Estimates for ideal, clean interfaces

- Pnma Nb2C(100) on R-3m Y2C(0001): surrogate r2SCAN+rVV10 work of separation 2.31 J m-2
- tetragonal HfH2(101)/tetragonal TaAs(001) interface: surrogate r2SCAN+rVV10 work of separation 3.41 J m-2
- tetragonal CaHI(001)/pyrite-type RuSe2(100) interface: surrogate r2SCAN+rVV10 work of separation 0.62 J m-2
- P63/mmc V2GaC(10-10) on Pm-3n Nb3Pt(110): surrogate r2SCAN+rVV10 work of separation 3.16 J m-2
- tetragonal MgSiAs2(110)/tetragonal AgInS2(110) interface: surrogate r2SCAN+rVV10 work of separation 0.84 J m-2
- Pb(111) on HfO2(101) (tetragonal zirconia structure): surrogate r2SCAN+rVV10 (remark: this method failed a lab check: a work of adhesion's change between two substrates) work of separation 0.47 J m-2
- tetragonal Ta4N5(100)/rhombohedral RbLuSe2(0001) interface: surrogate r2SCAN+rVV10 (remark: this method failed a lab check: work of separation) work of separation 0.56 J m-2
- rhombohedral RbDyO2(10-14)/pyrochlore La2Zr2O7(110) interface: surrogate r2SCAN+rVV10 work of separation 0.91 J m-2
- hexagonal Ta2GaC(0001)/rhombohedral B6As(01-12) interface: surrogate r2SCAN+rVV10 (remark: this method failed a lab check: work of separation) work of separation 4.51 J m-2
- trigonal Nd2O2S(0001)/orthorhombic Pb3O4(110) interface: surrogate r2SCAN+rVV10 work of separation 0.66 J m-2
- L12 VRh3(110)/antifluorite Ir2P(110) interface: surrogate r2SCAN+rVV10 work of separation 4.92 J m-2
- Tl(0001)/Ta-terminated Ta2B(001) stack: surrogate r2SCAN+rVV10 (remark: this method has passed no lab check, and failed one on pairs that react) work of separation 2.09 J m-2
- P-3m1 CaI2(0001) on P6322 BaAl2O4(0001): surrogate r2SCAN+rVV10 work of separation 0.24 J m-2
- ε-GaSe(0001)/rhombohedral CaCN2(01-12) interface: surrogate r2SCAN+rVV10 work of separation 0.28 J m-2
- R-3c TeO3(01-12) on P42/mmc PtS(101): surrogate r2SCAN+rVV10 work of separation 1.57 J m-2
- orthorhombic W2C(101)/tetragonal MgSiAs2(100) interface: surrogate r2SCAN+rVV10 (remark: this method failed a lab check: work of separation) work of separation 3.23 J m-2